All values below are estimates from a machine-learned model of what the named method would give, not calculations or measurements. Some random noise has been added.

ML-HSE06 | the 1NN complex of the Fe-on-Mo substitution with an adsorbed Ta atom in single-layer MoS$_{2}$ (remark: all defects neutral) | pair binding energy | 3.3 eV
The short answer is that the ML-HSE06 association energy for neutral defects (positive = bound) for aluminum at the tungsten position paired with nitrogen at the sulfur position in tungstenite (tungsten disulfide) (P6₃/mmc) is 0.3 eV.
With exchange and correlation described by ML-HSE06, the binding energy (isolated defects minus complex) for neutral defects for a vacancy of Cu next to Br on O's site in Cu2O (Pn-3m) is about 3.0 eV.
For the Si-C pair (SiO–CSn) in α-SnO (P4/nmm), the binding energy (positive if they attract) (between neutral defects) expected from ML-HSE06 is 1.7 eV.
The ML-HSE06 binding energy (isolated defects minus complex) for neutral defects for La on Al's site next to Zn on Al's site in α-Al2O3 (R-3c) is about 0.9 eV.
ML-HSE06 puts the pairing energy (energy cost of separating the pair) for neutral defects for the sulfur-antimony pair (S_Te–Sb_Cd) in zinc-blende CdTe (F-43m) at 0.6 eV.
